* RhTi4N3 (P63/mmc): ML-r2SCAN meta-GGA lowest plasma frequency ωp 3.28 eV
* TaSi (Cmmm): ML-r2SCAN meta-GGA ρ_calc 11.0 g/cc
* PdAl2P (Imma): ML-r2SCAN meta-GGA Re εr at 633 nm wavelength 5.3
* AlZnPtSr (R3m): ML-r2SCAN meta-GGA mean imaginary part of the interband dielectric function from 800 to 2500 nm 26.0
* GaZn2AuSr (Imm2): ML-r2SCAN meta-GGA average volume per atom 20.8 Å3/atom
* Fe2Mn2U2Sr5O16 (Cc): ML-r2SCAN+U and HSE06 maximum longitudinal piezoelectric strain constant 5.5 pC/N
* Ta2Sr4Ge3O15 (I4/mcm): ML-r2SCAN meta-GGA CB1–CB2 separation 0.11 eV
* MgCu2Al (Fm-3m): ML-r2SCAN meta-GGA interband imaginary permittivity ε″ at 0.75 eV 8.5
* CdZn2V6Ca3O21 (P21/c), at 300 K: ML-r2SCAN meta-GGA median heat-carrier lifetime 4.6 ps
* Pt3Ni4GaAl8O20 (Pnma): ML-r2SCAN meta-GGA cohesive energy (E_coh) 5.76 eV per atom
* TiSe (Pnma): ML-r2SCAN meta-GGA cohesive energy (E_coh) 4.86 eV per atom
* YSeSF (C2): ML-r2SCAN meta-GGA incompressibility K 57 GPa
* AcFe17Co6SiO38 (P-1): ML-HSE06 hybrid DFT estimated band gap including spin-orbit coupling 2.66 eV
* Au6Ag5Ni (Immm): ML-r2SCAN meta-GGA interband imaginary permittivity ε″ at 1 eV 25.8
* HgZn4Se5 (P3m1): ML-r2SCAN meta-GGA maximum squared thickness-shear coupling factor 1.0 %
* Fr2As2Pd (Fmmm): ML-r2SCAN+rVV10 shifted to the HSE06 gap c-axis refractive index at 589 nm 3.73
* Al2PdCoLa (P4/nmm): ML-r2SCAN meta-GGA lowest plasma frequency ωp 2.01 eV
* RhPdZn2Ti (Cmce): ML-r2SCAN meta-GGA R(450 nm) 53.5 %
* Rh2FeMn (P4/mmm): ML-r2SCAN meta-GGA interband imaginary permittivity ε″ at 0.75 eV 24.9
* Ag2Cr2O7 (P-1): ML-r2SCAN meta-GGA bandgap (r2SCAN, SOC not included) 1.42 eV
* non-crystalline Ga2O3-SnO2-SiO2 (32.5 mol% Ga2O3 and 22.5 mol% SiO2, balance SnO2): ML-r2SCAN+rVV10 (remark: a learned potential made the glass) bond length (mean) 1.926 angstrom
* Ni4Zr5P4 (I4/m): ML-r2SCAN meta-GGA interband imaginary permittivity ε″ at 1 eV 29.2
* Bi2Ga4CuLa (R-3m): ML-r2SCAN meta-GGA bulk-to-shear modulus ratio 3.03
* K4ZnS3Cl6O9 (P-3): ML-r2SCAN+rVV10 energy offset between the first and second valence bands 0.004 eV
* CuRh2S4 (Fd-3m): ML-r2SCAN+rVV10 Young's modulus of elasticity 93 GPa
* NiHfF7 (P212121): ML-r2SCAN+rVV10 density-of-states mass of conduction electrons 8.3 mₑ
* V2Ni2SrO8 (P1): ML-r2SCAN+U and HSE06 largest effective transverse piezoelectric coefficient of a clamped film 0.40 C/m²
* CdI2 (P-3m1): ML-r2SCAN meta-GGA bandgap (r2SCAN, SOC not included) 2.68 eV
* AuNi4FeMg9Sr (P1): ML-r2SCAN meta-GGA ρλ product along the least favorable axis 31.7 ×10⁻¹⁶ Ω m²
* Sc4N (Cmmm): ML-r2SCAN meta-GGA ρ_calc 3.25 g/cc
* Ba2Ti3AlGe4 (P-4m2): ML-r2SCAN meta-GGA volume-normalized absorption cross section of a small nanosphere in water (700–1350 nm) 5.04 μm²/μm³
* Al3HfSc2 (P-3m1): ML-r2SCAN meta-GGA mean imaginary part of the interband dielectric function from 800 to 2500 nm 27.4